# A fitted model's guesses for real and hypothetical materials (not calculations)

When the ML MoSe2/Cd(0001) interface is calculated with ML-r2SCAN+rVV10 with HSE06 band edges (remark: this method failed a lab check), the φBn is 0.4 eV.